Predictions of a model fitted to DFT for real and hypothetical materials (not first-principles results)

Formula & Method & Remark & Young's modulus [GPa] \\
\hline
glassy silicon hafnium boron oxynitride (Hf/(Si+Hf+B) = 0.12, B/(Si+Hf+B) = 0.05, N/(N+O) = 0.35) & ML-r2SCAN+rVV10 & a learned potential made the glass & 120 \\
glassy Ta₀.₉₂Zr₀.₀₅Ge₀.₀₃O₂.₄₆ & ML-r2SCAN+rVV10 & a learned potential made the glass & 93 \\
glassy In₀.₀₃Ge₀.₃₆Se₀.₆₁ & ML-r2SCAN+rVV10 & a learned potential made the glass & 21.2 \\
glassy Nb₀.₃₂Ta₀.₃Ge₀.₂Hf₀.₁₈O₂.₃₁ & ML-r2SCAN+rVV10 & a learned potential made the glass & 80 \\
glassy yttrium hafnium oxynitride (Hf/(Y+Hf) = 0.29, N/(N+O) = 0.2) & ML-r2SCAN+rVV10 & a learned potential made the glass & 118 \\
amorphous Ti58Te42 oxide & ML-r2SCAN+rVV10 & a learned potential made the glass & 72 \\
glassy hafnium aluminum zirconium oxynitride (Al/(Hf+Al+Zr) = 0.35, Zr/(Hf+Al+Zr) = 0.29, N/(N+O) = 0.63) & ML-r2SCAN+rVV10 & a learned potential made the glass & 164 \\
glassy lanthanum zirconium oxynitride (Zr/(La+Zr) = 0.32, N/(N+O) = 0.23) & ML-r2SCAN+rVV10 & a learned potential made the glass & 87 \\
glassy B₀.₈₄La₀.₁₆O₁.₅ & ML-r2SCAN+rVV10 & a learned potential made the glass & 54 \\
glassy silicon magnesium zirconium oxynitride (Mg/(Si+Mg+Zr) = 0.34, Zr/(Si+Mg+Zr) = 0.22, N/(N+O) = 0.5) & ML-r2SCAN+rVV10 & a learned potential made the glass & 146 \\
glassy Zn₀.₅₂Ge₀.₃Ga₀.₁₂La₀.₀₆O₁.₃₉ & ML-r2SCAN+rVV10 & a learned potential made the glass & 85 \\
glassy Lu₀.₆₂Ta₀.₃₈O₁.₈₈ & ML-r2SCAN+rVV10 & a learned potential made the glass & 114 \\
glassy Ag₀.₁₄Ge₀.₃₇Si₀.₁₅Te₀.₃₄ & ML-r2SCAN+rVV10 & a learned potential made the glass & 44.0 \\
glassy Nb₀.₉Ta₀.₁O₂.₅ & ML-r2SCAN+rVV10 & a learned potential made the glass & 66 \\
amorphous Si48B38Ba14 oxide & ML-r2SCAN+rVV10 & a learned potential made the glass & 44.5 \\
glassy calcium aluminum oxynitride (Al/(Ca+Al) = 0.24, N/(N+O) = 0.4) & ML-r2SCAN+rVV10 & a learned potential made the glass & 81 \\
glassy Lu₀.₆₆Al₀.₃₄O₁.₅ & ML-r2SCAN+rVV10 & a learned potential made the glass & 124 \\
glassy B-H (47 at.% H, balance B, ρ = 2.652 g/cm³) & ML-r2SCAN+rVV10 & a learned potential made the glass & 460 \\
glassy calcium aluminum silicon oxynitride (Al/(Ca+Al+Si) = 0.33, Si/(Ca+Al+Si) = 0.22, N/(N+O) = 0.17) & ML-r2SCAN+rVV10 & a learned potential made the glass & 97 \\
glassy Nb₀.₉₃Sr₀.₀₇O₂.₄ & ML-r2SCAN+rVV10 & a learned potential made the glass & 64 \\
a-Ni₀.₇₂Si₀.₀₈B₀.₂ & ML-r2SCAN & a learned potential made the glass; the modulus is about 15% above a fully relaxed glass's & 138 \\
glassy Al₀.₆₄Bi₀.₂Hf₀.₁₆O₁.₅₈ & ML-r2SCAN+rVV10 & a learned potential made the glass & 119 \\
glassy yttrium hafnium oxynitride (Hf/(Y+Hf) = 0.27, N/(N+O) = 0.6) & ML-r2SCAN+rVV10 & a learned potential made the glass & 114 \\
a-Fe₀.₈₈Co₀.₀₄B₀.₀₈ & ML-r2SCAN & a learned potential made the glass; the modulus is about 15% above a fully relaxed glass's & 153 \\
glassy Ge₀.₂₃Te₀.₁₆Se₀.₆₁ & ML-r2SCAN+rVV10 & a learned potential made the glass & 14.6 \\
glassy Si₀.₆₈Ca₀.₂₃Zr₀.₀₉O₁.₇₇ & ML-r2SCAN+rVV10 & a learned potential made the glass & 70 \\
glassy Sn₀.₅₈Hf₀.₃₂Si₀.₁O₂ & ML-r2SCAN+rVV10 & a learned potential made the glass & 126 \\
amorphous Zn60Ge21Zr14Al5 oxide & ML-r2SCAN+rVV10 & a learned potential made the glass & 95 \\
glassy silicon boron calcium oxynitride (B/(Si+B+Ca) = 0.18, Ca/(Si+B+Ca) = 0.15, N/(N+O) = 0.48) & ML-r2SCAN+rVV10 & a learned potential made the glass & 116 \\
amorphous Hf71Si16Nb13 oxide & ML-r2SCAN+rVV10 & a learned potential made the glass & 122 \\
glassy Co₀.₂₄Se₀.₇₆ & ML-r2SCAN+rVV10 & a learned potential made the glass & 22.6 \\
glassy Ta₀.₆Lu₀.₄O₂.₁ & ML-r2SCAN+rVV10 & a learned potential made the glass & 102 \\